{"formula": "CsSbI6Cl6", "sg": "P3, No. 143", "xc": "ML-r2SCAN+rVV10 shifted to the HSE06 gap", "refractive index at long wavelengths": 2.13}
{"formula": "CaCeN2", "sg": "R-3m, No. 166", "xc": "ML-r2SCAN shifted to the HSE06 gap", "refractive index at long wavelengths": 2.74}